Crystal; Symmetry; Case; Functional; Result
cubic W; Pm-3n; dilute limit of Co doping; ML-r2SCAN; heat of solution with respect to the pure elemental solute 0.76 eV
orthorhombic InGa2N3; Imm2; temperature: 300; ML-r²SCAN+rVV10; mean κ_lat at 300 K with no phonon–isotope scattering (r2SCAN phonon BTE) 94 W/(m·K)
tetragonal Ga2SiS; I-42d; -; an ML model of a calculation of effective masses (r²SCAN on HSE06's structure, without spin-orbit coupling); mean hole effective mass mh* 0.66 m0
orthorhombic YMg5Co6; Cmmm; -; ML-r2SCAN; plasma frequency ωp 2.94 eV